{"formula": "Ga7 Ge1 O28 Si7 Tc1", "sg": "P1, no. 1", "xc": "ML-PBEsol", "formation energy from the elements [eV atom⁻¹]": -2.2}
{"formula": "β-cryolite (Na3AlF6)", "sg": "Immm, no. 71", "xc": "ML-r2SCAN", "formation energy from the elements [eV atom⁻¹]": -3.4}